# A fitted model's guesses for known or invented materials

ML-DFT-r2SCAN run on VFe₃B₄(001) surface (Pmm2, orthorhombic) finished: work function = 4.39 eV
ML-DFT-r2SCAN run on Mn2Sc5Sn (Pbam), (011) surface finished: work function = 3.30 eV
ML-DFT-r2SCAN run on Ba₂Ni₁₇(101̄7) surface (R3̄m, rhombohedral) finished: work function = 3.20 eV
ML-r2SCAN+rVV10 run on EuOs₄B₄(110) surface (P4₂/n, tetragonal) finished: work function = 3.24 eV
ML-DFT-r2SCAN run on YRu4Sn6 (I-42m), (110) surface finished: work function = 4.24 eV
ML-DFT-r2SCAN run on ZrNbAl₂(112) surface (I4/mmm, tetragonal) finished: work function = 4.24 eV
ML-DFT-r2SCAN run on V₂C(011̄1) surface (P3̄m1, trigonal) finished: work function = 4.61 eV
ML-DFT-r2SCAN run on Zn2AuInPt4 (R-3m), (10-14) surface finished: work function = 4.76 eV
ML-DFT-r2SCAN run on RuFe₅(131) surface (Cmmm, orthorhombic) finished: work function = 4.82 eV
ML-DFT-r2SCAN run on Sc₇N₈(010) surface (P1̄, triclinic) finished: work function = 3.82 eV
ML-r2SCAN+rVV10 run on Zn₂C(101) surface (Pnnm, orthorhombic) finished: work function = 4.13 eV
ML-DFT-r2SCAN run on NaAu₅(101̄3) surface (P6/mmm, hexagonal) finished: work function = 4.45 eV
ML-DFT-r2SCAN run on SnRhZn₂(010) surface (Cmcm, orthorhombic) finished: work function = 4.40 eV
ML-DFT-r2SCAN run on Nb₅GaP₂(310) surface (I4/mcm, tetragonal) finished: work function = 4.01 eV
ML-DFT (LDA) run on Mg₅Al₇O₁₆(100) surface (P2/m, monoclinic) finished: work function = 6.45 eV
ML-DFT-r2SCAN run on Pd₅WOs₂(101̄0) surface (P3₁21, trigonal) finished: work function = 4.76 eV